Machine-learning estimates, not calculations

Task: estimate the ML-estimated r²SCAN+rVV10 result for Pnma Ru2Si(100) on Fd-3m Si(110) (remark: this method failed a lab check: work of separation).
Answer: interfacial work of separation 4.87 J/m2

Q: What does ML-estimated r²SCAN+rVV10 give for TaAs(001)/TaTe4(100)?
A: The interfacial work of separation is 2.2 J/m2.

Task: estimate the ML-estimated r²SCAN+rVV10 result for P63/mcm Sc5Ge3(0001) on Fm-3m Ag(111).
Answer: interfacial work of separation 2.1 J/m2

Q: What does ML-estimated r²SCAN+rVV10 give for PrPt2(100)/Si(100) (remark: this method failed a lab check: work of separation)?
A: The interfacial work of separation is 3.5 J/m2.

Task: estimate the ML-estimated r²SCAN+rVV10 result for P42/mnm IrO2(110) on C2/m TaTe2(20-1).
Answer: interfacial work of separation 0.94 J/m2

Task: estimate the ML-estimated r²SCAN+rVV10 result for YPt2(110)/ZrS3(001) (remark: this method failed a lab check: work of separation).
Answer: interfacial work of separation 1.79 J/m2

Q: What does ML-estimated r²SCAN+rVV10 give for I41md NbP(101) on I4/mcm Nb5Ge3(101)?
A: The interfacial work of separation is 3.78 J/m2.

Q: What does ML-estimated r²SCAN+rVV10 give for MgPd(100)/AlAs(110) (remark: this method failed a lab check: work of separation)?
A: The interfacial work of separation is 1.99 J/m2.